Estimates for ideal, clean interfaces

At the surrogate r2SCAN+rVV10 level, PtSi (111) covered by Pd (111) (remark: this method has passed no lab check, and failed one on pairs that react) shows an interfacial cleavage energy of 3.5 J m-2.